Surrogate-model predictions

{"formula": "film of rhombohedral KLuS2(10-14) on rhombohedral BiI3(01-12)", "xc": "ML-estimated r2SCAN+rVV10", "work of separation [J m-2]": 0.5}
{"formula": "film of cubic Ta3Al2C(110) on cubic VH2(110)", "xc": "ML-estimated r2SCAN+rVV10", "work of separation [J m-2]": 3.1}
{"formula": "film of cubic NdMg2(100) on cubic Cu(111)", "xc": "ML-estimated r2SCAN+rVV10", "work of separation [J m-2]": 2.3}
{"formula": "film of orthorhombic Ag2SO4(111) on tetragonal HfSiO4(110)", "xc": "ML-estimated r2SCAN+rVV10", "work of separation [J m-2]": 0.9}
{"formula": "film of hexagonal Ti(0001) on orthorhombic In4Te3(010)", "xc": "ML-estimated r2SCAN+rVV10", "remark": "this method failed a lab check: work of separation", "work of separation [J m-2]": 1.8}
{"formula": "Ca(111)/Nb-terminated Nb2AlC(0001) interface", "xc": "ML-estimated r2SCAN+rVV10", "remark": "this method has passed no lab check, and failed one on pairs that react", "work of separation [J m-2]": 2.3}
{"formula": "film of tetragonal BaS3(101) on rhombohedral CuRhO2(10-14)", "xc": "ML-estimated r2SCAN+rVV10", "work of separation [J m-2]": 1}
{"formula": "film of cubic Co(111) on cubic Ni(100)", "xc": "ML-estimated r2SCAN+rVV10", "work of separation [J m-2]": 4.4}
{"formula": "film of hexagonal SrAg5(0001) on hexagonal CrSb(0001)", "xc": "ML-estimated r2SCAN+rVV10", "work of separation [J m-2]": 1.8}
{"formula": "P-3m1 Ag2F(01-11) on P63/mmc AgAlO2(10-10)", "xc": "ML-estimated r2SCAN+rVV10", "remark": "this method failed a lab check: work of separation", "work of separation [J m-2]": 1.1}
{"formula": "film of trigonal ZrTe2(0001) on cubic ZnS(111)A", "xc": "ML-estimated r2SCAN+rVV10", "remark": "this method failed a lab check: work of separation", "work of separation [J m-2]": 0.3}
{"formula": "film of hexagonal Ti2GaN(0001) on hexagonal LaBr3(10-10)", "xc": "ML-estimated r2SCAN+rVV10", "remark": "this method failed a lab check: work of separation", "work of separation [J m-2]": 0.9}
{"formula": "film of orthorhombic TiB(210) on hexagonal NbB2(10-11)", "xc": "ML-estimated r2SCAN+rVV10", "work of separation [J m-2]": 3.8}
{"formula": "P-3m1 Ge2Sb2Te5(0001) on Pm-3m TlCl(100)", "xc": "ML-estimated r2SCAN+rVV10", "work of separation [J m-2]": 0.2}
{"formula": "film of cubic Sc3InN(111) on monoclinic MoTe2(001)", "xc": "ML-estimated r2SCAN+rVV10", "work of separation [J m-2]": 1.4}
{"formula": "film of cubic LaNi2(110) on cubic Sr3BiN(110)", "xc": "ML-estimated r2SCAN+rVV10", "remark": "this method failed a lab check: work of separation", "work of separation [J m-2]": 1.6}